Approximate values from a learned model for known or invented materials (not calculations):

crystal	method	remark	density [g/cm³]
a-Nb0.7Ta0.3O2.5	ML-r2SCAN+rVV10	a learned potential made the glass	5.05